- bilayer InTaTe3: ML-r2SCAN+rVV10 (remark: this method failed a lab check) work of separation 0.324 J m-2